ML estimates for materials that may not exist (not calculations)

[ML-r²SCAN+U and HSE06] PdCrGeO6 (P42nm): static dielectric constant = 20.1